Estimates for ideal, clean interfaces

At the surrogate r2SCAN+rVV10 level, F-43m AgI(110) on Pm-3m LaAlO3(110) shows an ideal work of separation of 0.48 J/m2.
According to surrogate r2SCAN+rVV10, NbGe2(10-10) [P6222] on top of RuAl(110) [Pm-3m] has an ideal work of separation of 3.41 J/m2.
At the surrogate r2SCAN+rVV10 level, Hf2S(10-12) [P63/mmc] on top of RbDyO2(10-11) [R-3m] (remark: this method failed a lab check: work of separation) shows an ideal work of separation of 1.7 J/m2.
At the surrogate r2SCAN+rVV10 level, Au(111) on SrO(110) (rock salt structure) (remark: this method failed a lab check: a work of adhesion's change between two substrates) shows an ideal work of separation of 1.1 J/m2.